Approximate values: calculated results with some random noise added.

Using approximate r2SCAN meta-GGA, we find that the dopant energy at the interface relative to that in bulk Al0.5Ga0.5As for In in place of Al or Ga at the interface of Al0.5Ga0.5As on GaAs(001) (0.78×10¹⁴ per cm²) is about 0.0 eV.
In the case of Se in place of Ge at the interface of GaAs on Ge(001) (1.55×10¹⁴ per cm²), the ΔE_seg (bulk Ge → interface) from approximate HSE06 hybrid DFT is -0.5 eV.
This section concerns Cd substituting for Al, Ga or In at the In0.5Al0.5As/In0.5Ga0.5As(001) interface (1.44 x 10^14 cm^-2), whose dopant energy at the interface relative to that in bulk In0.5Ga0.5As in approximate r2SCAN meta-GGA is about 0.04 eV.
Estimated dopant energy at the interface relative to that in bulk GaAs for Cu_i at the In0.25Ga0.75As/GaAs(001) heterointerface (1.56 x 10^14 cm^-2) (approximate r2SCAN meta-GGA): about -0.15 eV.
The approximate HSE06 hybrid DFT value of the dopant energy at the interface relative to that in bulk Si0.25Ge0.75 for Sb in place of Ge or Si at the interface of Ge on Si0.25Ge0.75(001) (1.59×10¹⁴ per cm²) (remark: the alloy is an ordered stand-in) is about 0.0 eV.
We consider H as an interstitial at the interface of Al0.25Ga0.75N on GaN(0001) (2.85×10¹⁴ per cm²), for which the approximate r2SCAN meta-GGA dopant energy at the interface relative to that in bulk GaN is -0.03 eV.
We report the approximate r2SCAN meta-GGA dopant energy at the interface relative to that in bulk Si0.75Ge0.25 for gallium substituted for germanium or silicon at the interface of Si0.75Ge0.25 grown on Si(110) (1.19 x 10^14 cm^-2) (remark: the alloy is an ordered stand-in) as about 0.0 eV.
If approximate HSE06 hybrid DFT is used for beryllium substituted for germanium or silicon at the interface of Si0.5Ge0.5 grown on Si(001) (1.69 x 10^14 cm^-2) (remark: the alloy is an ordered stand-in), the resulting ΔE_seg (bulk Si → interface) is about -0.59 eV.
In this work, the dopant energy at the interface relative to that in bulk InP for S_As or S_P at the In0.5Al0.5As/InP(001) interface (1.43 x 10^14 cm^-2) at the approximate r2SCAN meta-GGA level is about 0.02 eV.
Within approximate HSE06 hybrid DFT, the dopant energy at the interface relative to that in bulk In0.5Al0.5P for Sc substituting for Al, Ga or In at the In0.5Al0.5P/In0.5Ga0.5P(001) interface (1.55 x 10^14 cm^-2) comes to 0.0 eV.
For a system consisting of phosphorus substituted for germanium or silicon at the interface of Si0.5Ge0.5 grown on Si(001) (1.69 x 10^14 cm^-2) (remark: the alloy is an ordered stand-in), the approximate HSE06 hybrid DFT dopant energy at the interface relative to that in bulk Si0.5Ge0.5 is -0.15 eV.
Going by approximate HSE06 hybrid DFT, the dopant energy at the interface relative to that in bulk Si0.75Ge0.25 for tellurium substituted for germanium or silicon at the interface of Si0.75Ge0.25 grown on Si(110) (1.19 x 10^14 cm^-2) (remark: the alloy is an ordered stand-in) should be about 0.0 eV.
What does approximate r2SCAN meta-GGA give for the dopant energy at the interface relative to that in bulk GaN of Se in place of N at the interface of Al0.25Ga0.75N on GaN(0001) (2.85×10¹⁴ per cm²)? 0.04 eV.
The value we adopt for the approximate r2SCAN meta-GGA ΔE_seg (bulk Ge → interface) of zinc replacing germanium or silicon at the interface between the Ge layer and the Si0.25Ge0.75(001) substrate (0.79 x 10^14 cm^-2) (remark: the alloy is an ordered stand-in) is about 0.07 eV.
